Learned estimates of DFT results for materials that may not exist (not calculations)

Compound	Space group	System	Method	Remark	Result
Ag2MgSnTe2Se2	C2	at 300 K	ML-r²SCAN+rVV10	-	heat-capacity-weighted anharmonic phonon linewidth as a percentage of frequency 6.39
Zr3TlVRh	C222	-	ML-r2SCAN	-	Debye velocity 2.40 km s⁻¹
Sr16YIn2Cu	Immm	-	ML-r2SCAN	-	magnetization M 0.026 μB per atom
SrGdMgTaO6	Pc	Li on Sr's site	ML-r²SCAN with HSE06 band edges	further charges may be stable	(0/1−) CTL below the CBM 4.84 eV